# ML estimates for known or invented materials

According to ML-DFT-r2SCAN, LuZr2ScZn2Ni (space group P312) has a bulk modulus of 95 GPa.
According to ML-DFT-r2SCAN, Al2ScKr2F15 (space group #99) has a bulk modulus of 34 GPa.
According to ML-r2SCAN+U, FeGa2(PO4)3 (space group C2) has a bulk modulus of 28 GPa.
At the ML-r2SCAN+U level, Ba11Fe6O8(AsO3)2(AsO4)6 (space group R-3m) shows a bulk modulus of 91 GPa.
According to ML-r2SCAN+rVV10, Ca3NdTi4O12 (calcium neodymium titanium oxide) (space group #6) has a bulk modulus of 193 GPa.
At the ML-r2SCAN+rVV10 level, GeC6SCl2F8 (space group #14) shows a bulk modulus of 11 GPa.
At the ML-DFT-r2SCAN level, PtZr3Ba4C12N4 (space group #129) shows a bulk modulus of 101 GPa.
At the ML-DFT-r2SCAN level, SrBaNF (space group #160) shows a bulk modulus of 55 GPa.
At the ML-DFT-PBEsol level, InPb2Bi (space group I-42d) shows a bulk modulus of 34 GPa.
According to ML-DFT-r2SCAN, the Ca-Au-In compound Ca5Au4In (space group #123) has a bulk modulus of 51 GPa.
At the ML-DFT-r2SCAN level, Ta2MoBi (space group P4/mmm) shows a bulk modulus of 116 GPa.
According to ML-DFT-r2SCAN, HoNi2Ge2 (space group P4/nmm) has a bulk modulus of 139 GPa.
According to ML-r2SCAN+rVV10, CrZrTi2S6 (chromium zirconium titanium sulfide) (space group #146) has a bulk modulus of 90 GPa.
At the ML-r2SCAN+rVV10 level, rubidium tetrafluorozincate (space group #139) shows a bulk modulus of 51 GPa.
According to ML-r2SCAN+rVV10, SnGeBi6S12 (space group #215) has a bulk modulus of 46 GPa.
According to ML-DFT-r2SCAN, the Zr-Ni-In-Bi compound Zr2Ni2InBi (space group #122) has a bulk modulus of 121 GPa.
At the ML-r2SCAN+U level, Ni3O5H4 (space group #62) shows a bulk modulus of 85 GPa.
At the ML-DFT-r2SCAN level, the Sr-La-Au compound SrLaAu10 (space group #47) shows a bulk modulus of 108 GPa.
According to ML-r2SCAN+U, Ni2CaSeO6 (space group #146) has a bulk modulus of 157 GPa.
At the ML-r2SCAN+D4 level, BiScAlTe3 (bismuth scandium aluminum telluride) (space group #166) shows a bulk modulus of 24 GPa.
At the ML-DFT-r2SCAN level, HfZr15O32 (space group I-42m) shows a bulk modulus of 200 GPa.
At the ML-DFT-r2SCAN level, Ag2TcBr6 (space group R-3) shows a bulk modulus of 16 GPa.
At the ML-DFT-r2SCAN level, AgAmLaNaO4 (space group #166) shows a bulk modulus of 83 GPa.
At the ML-DFT-r2SCAN level, thorium monosilicide (space group #63) shows a bulk modulus of 98 GPa.
At the ML-r2SCAN+rVV10 level, La3MgC4 (lanthanum magnesium carbide) (space group #160) shows a bulk modulus of 74 GPa.
According to ML-DFT-r2SCAN, Ca16RuTi7O32 (calcium ruthenium titanium oxide) (space group #8) has a bulk modulus of 132 GPa.
According to ML-r2SCAN+rVV10, Rb4OCl2 (space group #122) has a bulk modulus of 18 GPa.
At the ML-r2SCAN+rVV10 level, Rb3Te2 (rubidium telluride) (space group #186) shows a bulk modulus of 14 GPa.
According to ML-DFT-r2SCAN, HfMn2Si2 (hafnium manganese silicide) (space group #127) has a bulk modulus of 146 GPa.
According to ML-DFT-r2SCAN, the Ba-Mg-Ag compound Ba2Mg3Ag2 (space group #12) has a bulk modulus of 29 GPa.
According to ML-r2SCAN+U, CrTaSrBa2P4O18 (space group #2) has a bulk modulus of 62 GPa.
At the ML-DFT-r2SCAN level, Be2MgSm2Si2O10 (space group #4) shows a bulk modulus of 146 GPa.